Machine-learning estimates, not calculations

With surrogate HSE06, we obtain for a N–Sb defect pair (N_i–Sb_Ti) in anatase (titanium(IV) oxide) a pairing energy (isolated defects minus complex) for neutral defects of 1.26 eV.

With ML-HSE06, we obtain for the complex formed by an interstitial Fe atom and a substitutional vanadium impurity at the Si site in 3C-carborundum a pairing energy (isolated defects minus complex) for vanadium_Si[0] + Fe_i[+] -> (vanadium_Si-Fe_i)[+] of 1.01 eV.

With estimated HSE06, we obtain for a Sr–Si defect pair (Sr_Zr–Si_O) in m-zirconium(IV) oxide a pairing energy (isolated defects minus complex) for neutral defects of 4.83 eV.

Calculations on a C–Al defect pair (C_Cu–Al_Cu) in cuprite (red copper oxide) with ML-HSE06 yield a pairing energy (isolated defects minus complex) for Al_Cu[0] + C_Cu[0] -> (Al_Cu-C_Cu)[0] of 0.72 eV.

With ML-estimated HSE06, we obtain for Ti on Zn's site next to interstitial Cr in wurtzite ZnO (P63mc) a pairing energy (isolated defects minus complex) for Ti_Zn[+] + Cr_i[+] -> (Ti_Zn-Cr_i)[2+] of 0.19 eV.

With ML-HSE06, we obtain for Lu on B's site next to O on N's site in BN (F-43m) a pairing energy (isolated defects minus complex) for neutral defects of 1.92 eV.

With ML-predicted HSE06, we obtain for a Sb–Ga defect pair (Sb_B–Ga_As) in cubic boron monoarsenide a pairing energy (isolated defects minus complex) for neutral defects of 3.43 eV.

With estimated HSE06, we obtain for a Cu–S defect pair (Cu_i–S_F) in fluorite calcium difluoride a pairing energy (isolated defects minus complex) for S_F[3+] + Cu_i[3+] -> (S_F-Cu_i)[6+] of -2.08 eV.

Calculations on a Ga–C defect pair (Ga_Mo–C_S) in 2H-moly disulfide with ML-predicted HSE06 yield a pairing energy (isolated defects minus complex) for neutral defects of 0.78 eV.

Calculations on Nb on Ti's site next to W on Sr's site in tetragonal SrTiO3 (I4/mcm) with surrogate HSE06 yield a pairing energy (isolated defects minus complex) for Nb_Ti[+] + W_Sr[+] -> (Nb_Ti-W_Sr)[2+] of 0 eV.

With estimated HSE06, we obtain for Ga on Se's site next to interstitial Cu in zinc-blende ZnSe (F-43m) a pairing energy (isolated defects minus complex) for neutral defects of 2.24 eV.

Calculations on a Si–Be defect pair (Si_O–Be_Al) in alpha-aluminum(III) oxide with estimated HSE06 yield a pairing energy (isolated defects minus complex) for Be_Al[-] + Si_O[4+] -> (Be_Al-Si_O)[3+] of 3.95 eV.

With estimated HSE06, we obtain for the complex formed by an interstitial vanadium atom and an interstitial H atom in elemental silicon-I a pairing energy (isolated defects minus complex) for Fermi energy at mid-gap of 1.48 eV.

With ML-estimated HSE06, we obtain for an Y–Ge defect pair (Y_Si–Ge_Si) in β-trisilicon tetranitride a pairing energy (isolated defects minus complex) for neutral defects of 0.07 eV.

Calculations on a W–In defect pair (W_Ga–In_Ga) in beta-gallium sesquioxide (C2/m) with surrogate HSE06 yield a pairing energy (isolated defects minus complex) for In_Ga[0] + W_Ga[+] -> (In_Ga-W_Ga)[+] of -0.02 eV.

With ML-HSE06, we obtain for interstitial Cu next to interstitial Na in monoclinic HfO2 (P21/c) a pairing energy (isolated defects minus complex) for Cu_i[-] + Na_i[+] -> (Cu_i-Na_i)[0] of 0.63 eV.

With ML-HSE06, we obtain for a F–Y defect pair (F_i–Y_Ga) in α-gallium mononitride a pairing energy (isolated defects minus complex) for Y_Ga[0] + F_i[-] -> (Y_Ga-F_i)[-] of 0.76 eV.

Calculations on a Cr–N defect pair (Cr_i–N_O) in alpha-quartz silicon(IV) oxide (P3221) with surrogate HSE06 yield a pairing energy (isolated defects minus complex) for N_O[0] + Cr_i[+] -> (N_O-Cr_i)[+] of 2.67 eV.

With surrogate HSE06, we obtain for Fe on Ga's site next to Y on Zn's site in InGaZnO4 (P2/m) (an ordered alloy) a pairing energy (isolated defects minus complex) for Fe_Ga[+] + Y_Zn[+] -> (Fe_Ga-Y_Zn)[2+] of -0.1 eV.

With ML-estimated HSE06, we obtain for a Mg–Cl defect pair (Mg_Sn–Cl_O) in rutile tin(IV) oxide (P42/mnm) a pairing energy (isolated defects minus complex) for Cl_O[+] + Mg_Sn[-] -> (Cl_O-Mg_Sn)[0] of 1.63 eV.

With surrogate HSE06, we obtain for S on O's site next to interstitial Na in bixbyite In2O3 (Ia-3) a pairing energy (isolated defects minus complex) for S_O[4+] + Na_i[+] -> (S_O-Na_i)[5+] of -1.11 eV.

With ML-predicted HSE06, we obtain for a Zr–Ag defect pair (Zr_La–Ag_La) in hexagonal lanthanum sesquioxide (P-3m1) a pairing energy (isolated defects minus complex) for neutral defects of 4.1 eV.

Calculations on K on Al's site next to interstitial Mn in wurtzite AlN (P63mc) with ML-predicted HSE06 yield a pairing energy (isolated defects minus complex) for Fermi energy at the conduction band edge of 0.47 eV.

With ML-predicted HSE06, we obtain for a C–Sn defect pair (C_i–Sn_Ga) in zinc-blende gallium monophosphide a pairing energy (isolated defects minus complex) for Fermi energy at mid-gap of 0.23 eV.

Calculations on Ti on Cd's site next to a vacancy of Te in zinc-blende CdTe (F-43m) with estimated HSE06 yield a pairing energy (isolated defects minus complex) for Ti_Cd[0] + V_Te[0] -> (Ti_Cd-V_Te)[0] of 0.4 eV.

With estimated HSE06, we obtain for a P–Cu defect pair (P_As–Cu_Ga) in zinc-blende gallium monoarsenide (F-43m) a pairing energy (isolated defects minus complex) for Cu_Ga[2-] + P_As[0] -> (Cu_Ga-P_As)[2-] of 0.06 eV.